compound & space group & method & birefringence at 589 nm \\
\hline
monoclinic La$_3$Re$_3$H$_8$C$_{13}$N$_2$O$_{29}$ & P2$_1$, no. 4 & ML-r²SCAN+rVV10 shifted to the HSE06 gap & 0.117 \\
triclinic PtSi$_{29}$N$_{40}$ & P1, no. 1 & ML-r²SCAN shifted to the HSE06 gap & 0.137 \\
monoclinic C$_{12}$H$_{16}$Cs$_2$N$_{12}$O$_{16}$Sn & C2/m, no. 12 & ML-r²SCAN+rVV10 shifted to the HSE06 gap & 0.28 \\
monoclinic CuBa$_3$Sb$_2$O$_9$ & Cc, no. 9 & ML-r²SCAN+U shifted to the HSE06 gap & 0.058 \\
monoclinic C$_{14}$H$_8$AuFeNi$_7$ & C2/m, no. 12 & ML-r²SCAN+rVV10 shifted to the HSE06 gap & 0.56 \\
CaNi2(Ta2O7)2 & P1 & ML-r²SCAN+U shifted to the HSE06 gap & 0.48 \\
C15H10BBaF2N2 & P-1 & ML-r²SCAN+rVV10 shifted to the HSE06 gap & 1.55 \\
monoclinic Cr$_2$Na$_2$SiSe$_6$ & C2/m, no. 12 & ML-r²SCAN shifted to the HSE06 gap & 0.77 \\